Estimates for ideal, clean interfaces

Within ML-estimated r2SCAN+rVV10, cubic V3Sb (110) covered by rhombohedral PtCoO2 (01-12) is found to have an interfacial work of separation of 4.21 J/m².
trigonal Mg3Sb2 (0001) covered by TiSi2 (001) (Fddd) was studied in ML-estimated r2SCAN+rVV10 (remark: this method failed a lab check: work of separation), where its interfacial work of separation equals 1.6 J/m².
Within ML-estimated r2SCAN+rVV10, tetragonal CuAu (110) covered by tetragonal IrO2 (100) is found to have an interfacial work of separation of 2.07 J/m².
cubic TiPtGe (100) covered by cubic YSe (100) was studied in ML-estimated r2SCAN+rVV10 (remark: this method failed a lab check: work of separation), where its interfacial work of separation equals 2.06 J/m².